# Output of a DFT surrogate for materials that may not exist (not simulated directly)

1. Al2FeO4 (space group P1, no. 1): ML-r2SCAN+U and HSE06 electronic permittivity 3.39
2. GaO6Y3 (space group Ia-3, no. 206): ML-HSE06, on the structure from r2SCAN+rVV10 electronic permittivity 3.72
3. BaKO4V (space group Pnma, no. 62): ML-HSE06 electronic permittivity 3.10
4. C10H14Cu2N4O8 (space group P-1, no. 2): ML-HSE06 electronic permittivity 2.77
5. GaAl2P3 (space group Cc): ML-r2SCAN and r2SCAN+rVV10 electronic permittivity 8.0
6. AlO6PSn (space group P312, no. 149): ML-r2SCAN electronic permittivity by r2SCAN 3.63
7. Ge2SiSn3Te9 (space group P2_1, no. 4): ML-r2SCAN electronic permittivity by r2SCAN 13.6
8. Ho3NbO7 (space group C2221): ML-HSE06 electronic permittivity 4.12
9. As2Ba2CuO8 (space group C2/m, no. 12): ML-r2SCAN and HSE06 electronic permittivity 2.84
10. InLiO2 (space group Pna2_1, no. 33): ML-HSE06 electronic permittivity 3.42
11. Ga2GeO6Sr (space group P2, no. 3): ML-HSE06, on the structure from r2SCAN electronic permittivity in HSE06 3.04
12. Ba3S6ScY (space group R-3c, no. 167): ML-r2SCAN electronic permittivity by r2SCAN 5.39
13. CdMg30O32Zn (space group P4/mmm, no. 123): ML-r2SCAN electronic permittivity by r2SCAN 3.09
14. AlBe2NO2 (space group P6_3mc, no. 186): ML-HSE06 electronic permittivity 3.42
15. ordered Al0.8Ga1.2Te1.8Se1.2 (space group P1, no. 1): ML-r2SCAN electronic permittivity 7.52
16. F8N9Na3Zn4 (space group C2/m, no. 12): ML-r2SCANh electronic permittivity 2.08
17. CsNp3O9 (space group P-1): ML-r2SCANh electronic permittivity 4.16
18. InGaAsP (space group P-6c2): ML-r2SCAN and r2SCAN+rVV10 electronic permittivity 10.9
19. CrO3 (space group Pnma, no. 62): ML-r2SCAN electronic permittivity 4.40
20. GeO5SiZn (space group Pcca, no. 54): ML-HSE06 electronic permittivity 2.98
21. Al3H2LiO6 (space group Pm, no. 6): ML-r2SCAN electronic permittivity 2.93
22. Ba2BeUO6 (space group Fm-3m): ML-HSE06 electronic permittivity 4.14
23. ordered K1.5Li4.5MgCl8 (space group P1, no. 1): ML-HSE06 electronic permittivity 2.55
24. C4Ga4Si (space group P6_3mc, no. 186): ML-r2SCAN electronic permittivity 8.0
25. Bi7Cs3Se12 (space group Cccm, no. 66): ML-r2SCAN and r2SCAN+rVV10 electronic permittivity 11.3
26. Cl6K2Mn (space group P2_1/c, no. 14): ML-HSE06 electronic permittivity 3.44
27. Na2O8P2RbY (space group P-3m1, no. 164): ML-r2SCAN electronic permittivity 2.56
28. Dy11Y5O24 (space group P1): ML-r2SCAN electronic permittivity 3.78
29. Cl2Hg2P (space group C2/m, no. 12): ML-HSE06 electronic permittivity 5.92
30. BaGeSe5Te (space group Pnma, no. 62): ML-r2SCAN electronic permittivity by r2SCAN 7.73
31. AlO5ScTi (space group Amm2, no. 38): ML-r2SCAN electronic permittivity 4.18
32. ThGeO4 (space group I41/amd): ML-HSE06 electronic permittivity 3.58